# ML estimates for real and hypothetical materials

BaNi4O8 [R-3m] by ML-r²SCAN+U => E_form -1.26 eV atom⁻¹
K2AlF5·H2O [Cmcm] by ML-r²SCAN => E_form -2.84 eV atom⁻¹